Estimates, from a fitted model

For each compound: ML-estimated C11 [GPa]; ML-estimated formation enthalpy [eV/at.]; ML-estimated linear thermal expansion coefficient [10⁻⁶/K]; ML-estimated volume per atom V₀ [Å³/atom]; ML-estimated melting point [K]
CeRu4Sb11.88Bi0.12, 177, -0.36, 10.4, 23.3, 1397
Na0.6K0.4F, 83, -2.97, 32.5, 15.03, 1104
Ti0.8V0.2, 142, 0.00, 9.0, 16.77, 1585
Pt0.16Ir0.84, 520, 0.04, 6.7, 14.28, 2380
Nb3As4.86Te2.14, 214, -0.55, 9.2, 19.56, 1586
F6PdSr, 56, -2.49, 19.9, 13.29, 857
Ru0.8Fe0.2 (space group #194), 468, 0.03, 7.9, 13.33, 2099
WZrNd (space group #229), 127, 0.03, 6.7, 23.8, 1667